Machine-learning estimates, not calculations

compound, method, remark, interfacial work of separation [J m-2]
fluorite-type PtIn2(111) on top of hexagonal NbB2(0001), surrogate r2SCAN+rVV10, -, 2.99
Fm-3m Ag(110) on I-4 Ti3Ge(110), surrogate r2SCAN+rVV10, -, 2.32
trigonal Sc2C(01-11) on top of cubic LaAlO3(110), surrogate r2SCAN+rVV10, this method failed a lab check: work of separation, 1.82
rhombohedral CdCN2(01-12) on top of cubic NaCl(100), surrogate r2SCAN+rVV10, -, 0.33
β-Co(111) on top of tetragonal SrCu2O2(100), surrogate r2SCAN+rVV10, this method failed a lab check: work of separation, 1.4
I4/mmm NbPd3(001) on Cmcm ZrSi(010), surrogate r2SCAN+rVV10, -, 4.73
cubic ScS(100) on top of rhombohedral NdAlO3(01-12), surrogate r2SCAN+rVV10, this method failed a lab check: work of separation, 1.36
Fm-3m LaSb(100) on P3121 GeO2(10-11), surrogate r2SCAN+rVV10, this method failed a lab check: work of separation, 1.68
P42/mnm TaO2(100) on Fd-3m YNi2(111), surrogate r2SCAN+rVV10, -, 2.14
Cmmm Ta5B6(111) on Fm-3m Cu(110), surrogate r2SCAN+rVV10, -, 3.84
P2/c InTaO4(010) on Pnma BaCl2(001), surrogate r2SCAN+rVV10, -, 0.67
P4/nmm BaHI(001) on Fm-3m NaF(100), surrogate r2SCAN+rVV10, -, 0.16
monoclinic NbAs2(20-1) on top of hexagonal Pt2Si3(0001), surrogate r2SCAN+rVV10, -, 1.99
tetragonal CdSnP2(100) on top of marcasite-type OsSb2(010), surrogate r2SCAN+rVV10, -, 1.14
face-centered cubic Pd(110) on top of orthorhombic BaCl2(001), surrogate r2SCAN+rVV10, this method failed a lab check: work of separation, 0.9
P63/mmc Tm(10-10) on Pm-3m Fe4N(110), surrogate r2SCAN+rVV10, -, 3.42
tetragonal Pt2Si(112) on top of CrVO4-type InVO4(001), surrogate r2SCAN+rVV10, this method failed a lab check: work of separation, 1.93
MgCu2-type YPt2(111) on top of hexagonal Be(0001), surrogate r2SCAN+rVV10, -, 3.62
rhombohedral GeSb2Te4(0001) on top of cubic InAs(111)A, surrogate r2SCAN+rVV10, -, 0.37
monoclinic Nb2Se(001) on top of tetragonal TiGa3(001), surrogate r2SCAN+rVV10, -, 1.87
P-3m1 La2O2Se(0001) on P21/m TiS3(001), surrogate r2SCAN+rVV10, -, 0.5
orthorhombic Ti3B4(001) on top of rutile-type RuO2(100), surrogate r2SCAN+rVV10, -, 5.11
tetragonal TaO2(100) on top of orthorhombic PtGe2(010), surrogate r2SCAN+rVV10, -, 0.85
face-centered cubic Au(111) on top of orthorhombic SrSn(111), surrogate r2SCAN+rVV10, -, 1.89
orthorhombic ZrSi(001) on top of cubic MgAg(100), surrogate r2SCAN+rVV10, -, 2
tetragonal TaRu(101) on top of A15 W(100), surrogate r2SCAN+rVV10, -, 5.37
hexagonal InN(10-10) on top of monoclinic CaGa4O7(20-1), surrogate r2SCAN+rVV10, -, 1.6
cubic antiperovskite K3OI(110) on top of M-NdNbO4(22-1), surrogate r2SCAN+rVV10, -, 0.34
cubic LaH2(111) on top of face-centered cubic Pd(100), surrogate r2SCAN+rVV10, -, 3.47
Fm-3m TiC(100) on Fm-3m K2SnCl6(100), surrogate r2SCAN+rVV10, this method failed a lab check: work of separation, 0.25
Fm-3m NaCl(100) on I-42d CdSnP2(100), surrogate r2SCAN+rVV10, -, 0.18
Im-3m V(110) on Im-3m Cs(110), surrogate r2SCAN+rVV10, -, 0.84